Rough figures, taken from calculations and perturbed at random

cubic BN, interstitial H atom in the first coordination shell of the C-on-N substitution by approximate HSE06 → equilibrium binding energy at the conduction band's bottom -0.74 eV
baddeleyite (ZrO2), complex of nitrogen at an oxygen site and a H_i interstitial by approximate HSE06 → binding energy of the complex formed via N_O(+1) + H_i(+1) → N_O–H_i(+2) 0.72 eV
α-quartz SiO2 [P3221], vacancy left by a missing O atom as a nearest neighbour of one As atom in place of a host Si atom by approximate HSE06 → binding energy (positive if they attract) (As_Si(-1) + v_O(0) → As_Si–v_O(-1)) 1.71 eV
2H-WS2 [P63/mmc], C on S's site next to a vacancy of W by approximate HSE06 → charge-neutral pair binding energy 1.42 eV
bulk 2H-WSe2, complex of a Mo_W substitution and nitrogen on the selenium site by approximate HSE06 → binding energy of the neutral pair -0.06 eV
rhombohedral LaAlO3 [R-3c], F replacing an O atom paired with substitutional Si on the Al sublattice by approximate HSE06 → equilibrium binding energy at the conduction band's bottom -0.04 eV
zinc-blende InP, Sn occupying one In site as a nearest neighbour of one Se atom in place of a host P atom by approximate HSE06 → binding energy (attraction positive) for Se_P(+1) + Sn_In(+1) + 2 e⁻ → Se_P–Sn_In(0) -0.32 eV
silicon, one Ga atom in place of a host Si atom with Se substituting for Si as its nearest neighbour by approximate HSE06 → binding energy with the Fermi level at mid-gap 1.54 eV
zircon-type ZrSiO4, Y on the Zr site beside F in place of one O atom by approximate HSE06 → binding energy of the pair in charge state 0 0.82 eV
3C-SiC, Al on Si's site next to a vacancy of Si by approximate HSE06 (remark: Al_Si–v_Si(0) can rearrange into a lower defect; Al_Si–v_Si can rearrange into a lower defect; Al_Si(0) may not be converged; v_Si can rearrange into a lower defect) → binding energy of the 0 complex 0.3 eV
β-Ga2O3 [C2/m], F_O-Zn_Ga complex by approximate HSE06 → binding energy with pair and constituents neutral 4.16 eV
alpha-quartz GeO2 [P3121], nearest-neighbour configuration of a single Hf atom replacing Ge and the Ge monovacancy by approximate HSE06 (remark: Hf_Ge–v_Ge(-4) may not be converged; v_Ge(-4) may not be converged; v_Ge can rearrange into a lower defect) → binding energy associated with Hf_Ge(0) + v_Ge(-4) → Hf_Ge–v_Ge(-4) 1.56 eV
hexagonal La2O3, Hf at a La site beside F on the O site by approximate HSE06 (remark: a level of Hf_La(0) may be missing) → binding energy of the +1 complex -0.25 eV
wurtzite GaN [P63mc], Ge in place of one Ga atom beside As replacing a N atom by approximate HSE06 → neutral binding energy 0.3 eV
zinc-blende CdTe [F-43m], Ag in place of one Cd atom paired with a Cd vacancy by approximate HSE06 (remark: Ag_Cd–v_Cd(-3) is lower with its parts further apart; Ag_Cd–v_Cd can rearrange into a lower defect) → charge-conserving binding energy for Ag_Cd(-1) + v_Cd(-2) → Ag_Cd–v_Cd(-3) -0.56 eV
rutile SnO2, tantalum at a tin site beside aluminum substituting for tin by approximate HSE06 → pair binding energy (Al_Sn(0) + Ta_Sn(+1) → Al_Sn–Ta_Sn(+1)) 0.18 eV
wurtzite AlN, nearest-neighbour configuration of substitutional Zn on the Al site and the Be_Al substitutional defect by approximate HSE06 → binding energy (attraction positive) for Be_Al(-1) + Zn_Al(-1) → Be_Al–Zn_Al(-2) -0.53 eV
wurtzite ZnO [P63mc], F_O-Mg_Zn pair by approximate HSE06 → fixed-charge binding energy (q = +1) -0.4 eV
theta-Al2O3, first-neighbour pair formed by the V_O defect and substitutional N on the O site by approximate HSE06 → energy lowering upon pairing, N_O(-1) + v_O(0) → N_O–v_O(-1) 0.23 eV
monoclinic HfO2 [P21/c], nearest-neighbour pair of one Sn atom in place of a host Hf atom and one H atom in an interstitial position by approximate HSE06 → reaction energy gain for Sn_Hf(-2) + H_i(-1) → Sn_Hf–H_i(-3) 0.1 eV
zinc-blende SiGe, nearest-neighbour pair of an empty Ge lattice site and C occupying one Si site, an ordered alloy by approximate HSE06 (remark: C_Si–v_Ge(-2) can rearrange into a lower defect; C_Si(0) can rearrange into a lower defect; v_Ge(-2) can rearrange into a lower defect) → energy gain upon C_Si(0) + v_Ge(-2) → C_Si–v_Ge(-2) 0.33 eV
hafnon, HfSiO4, complex of a single Al atom replacing Si and a single O vacancy at nearest-neighbour separation by approximate HSE06 → binding energy of the +1 complex 1.03 eV
MgO [Fm-3m], Ga_Mg-V_Mg pair by approximate HSE06 → energy released by the reaction Ga_Mg(+1) + v_Mg(-1) → Ga_Mg–v_Mg(0) 0.66 eV
zinc-blende GaAs [F-43m], O occupying one As site with Be on the Ga sublattice as its nearest neighbour by approximate HSE06 (remark: the host may rearrange around Be_Ga–O_As(-2); the host may rearrange around O_As(-1)) → binding energy (positive if they attract) (Be_Ga(-1) + O_As(-1) → Be_Ga–O_As(-2)) 0.14 eV